Properties predicted by machine learning (not calculations)

MgI2(0001) [P-3m1]/GaAsO4(01-12) [P3121] interface by ML-r2SCAN+rVV10 with HSE06 band edges -> valence offset (film less substrate) 2.9 eV
LaP(100) [Fm-3m]/SnTe(100) [Fm-3m] interface, fit 3 by ML-r2SCAN+rVV10 with HSE06 band edges -> valence offset (film less substrate) -0.6 eV
Sr3SiO5(110) [P4/ncc]/Sb2Te3(0001) [R-3m] interface by ML-r2SCAN+rVV10 with HSE06 band edges -> valence offset (film less substrate) -1.1 eV
PtS(100) [P42/mmc]/RuSi(110) [P213] interface by ML-r2SCAN+rVV10 with HSE06 band edges -> valence offset (film less substrate) -0.5 eV
TaON(111) [P21/c]/CuInS2(110) [I-42d] interface, fit 2 by ML-r2SCAN+rVV10 with HSE06 band edges -> valence offset (film less substrate) -1.7 eV
LiF(100) [Fm-3m]/DyCuO2(100) [Pnma] interface, fit 2 by ML-r2SCAN+rVV10 with HSE06 band edges (remark: 4f levels left out) -> valence offset (film less substrate) -4.9 eV
C2/m ZnV2O6(10-1) on Pm-3m BaSnO3(110), fit 3 by ML-r2SCAN+rVV10 with HSE06 band edges -> valence offset (film less substrate) 0.0 eV
RbO(013) [Immm]/SiO2(100) [P41212] interface by ML-r2SCAN+rVV10 with HSE06 band edges -> valence offset (film less substrate) 4.4 eV
YCrO3(001) [Pnma]/CoCr2O4(100) [Fd-3m] interface by ML-r2SCAN+rVV10 with HSE06 band edges -> valence offset (film less substrate) -0.5 eV
Fm-3m BaO(100) on I-42d CdSnAs2(101), fit 2 by ML-r2SCAN+rVV10 with HSE06 band edges -> valence offset (film less substrate) -1.2 eV
P21/m HfSe3(10-1) on P63/mmc MoTe2(0001), fit 2 by ML-r2SCAN+rVV10 with HSE06 band edges -> valence offset (film less substrate) 0.0 eV
ZnSe(110) [F-43m]/CuGaO2(01-12) [R-3m] interface by ML-r2SCAN+rVV10 with HSE06 band edges -> valence offset (film less substrate) 0.0 eV
CaS(100) [Fm-3m]/Li3N(10-10) [P6/mmm] interface by ML-r2SCAN+rVV10 with HSE06 band edges -> valence offset (film less substrate) -1.4 eV
LiO(0001) [P63/mmc]/GaN(11-20) [P63mc] interface by ML-r2SCAN+rVV10 with HSE06 band edges -> valence offset (film less substrate) 0.4 eV
P-4m2 AlGaAs2(001) [zincblende (100)] on Fm-3m Xe(111), fit 3 by ML-r2SCAN+rVV10 with HSE06 band edges -> valence offset (film less substrate) 3.2 eV
K2HgO2(001) [I4/mmm]/BN(111)B [F-43m] interface, fit 2 by ML-r2SCAN+rVV10 with HSE06 band edges -> valence offset (film less substrate) -1.4 eV
SrTiN2(001) [P4/nmm]/AlGaN2(100) [Pmc21] [wurtzite (11-20)] interface by ML-r2SCAN+rVV10 with HSE06 band edges -> valence offset (film less substrate) 0.0 eV
BaS(100) [Fm-3m]/CdSe(10-10) [P63mc] interface, fit 4 by ML-r2SCAN+rVV10 with HSE06 band edges -> valence offset (film less substrate) -0.5 eV
Fd-3m Bi2Sn2O7(110) on Imma SiB3(010) by ML-r2SCAN+rVV10 with HSE06 band edges -> valence offset (film less substrate) -1.7 eV
SrO(100) [Fm-3m]/HoN(100) [Fm-3m] interface, fit 2 by ML-r2SCAN+rVV10 with HSE06 band edges (remark: 4f levels left out) -> valence offset (film less substrate) -2.2 eV
GeS(100) [Pnma]/WO3(001) [P4/nmm] interface by ML-r2SCAN+rVV10 with HSE06 band edges -> valence offset (film less substrate) 1.9 eV
CsAu(110) [Pm-3m]/Cd2GeAs4(100) [Pnma] interface by ML-r2SCAN+rVV10 with HSE06 band edges -> valence offset (film less substrate) -0.4 eV
MgAl2O4(110) [Fd-3m]/CuInTe2(110) [I-42d] interface by ML-r2SCAN+rVV10 with HSE06 band edges -> valence offset (film less substrate) -3.6 eV
MoTe2(0001) [P63/mmc]/Ba4Sb2O(101) [I4/mmm] interface by ML-r2SCAN+rVV10 with HSE06 band edges -> valence offset (film less substrate) -0.9 eV
P-3m1 CaZn2P2(0001) on R-3m Sb2Te3(0001) by ML-r2SCAN+rVV10 with HSE06 band edges -> valence offset (film less substrate) 0.3 eV
Fm-3m Cs2TeBr6(100) on Cm ScAl3N4(010) [wurtzite (11-20)] by ML-r2SCAN+rVV10 with HSE06 band edges -> valence offset (film less substrate) -0.5 eV
R-3m RbNdSe2(10-14) on P4mm BaTiO3(100), fit 4 by ML-r2SCAN+rVV10 with HSE06 band edges (remark: 4f levels left out) -> valence offset (film less substrate) 2.3 eV
P63/mmc MoS2(0001) on Pna21 CdP2(100) by ML-r2SCAN+rVV10 with HSE06 band edges -> valence offset (film less substrate) -0.5 eV
P21/c La2SiO5(10-1) on R3m GeTe(11-20) by ML-r2SCAN+rVV10 with HSE06 band edges -> valence offset (film less substrate) -3.2 eV
B6As(10-11) [R-3m]/SrSi6N8(100) [Imm2] interface, fit 2 by ML-r2SCAN+rVV10 with HSE06 band edges -> valence offset (film less substrate) 0.9 eV
Fm-3m CsF(110) on P63/mmc MoSe2(0001) by ML-r2SCAN+rVV10 with HSE06 band edges -> valence offset (film less substrate) -1.8 eV
HgCdO2(11-1) [C2/m]/Cu2SiSe3(010) [Cc] interface by ML-r2SCAN+rVV10 with HSE06 band edges -> valence offset (film less substrate) -1.3 eV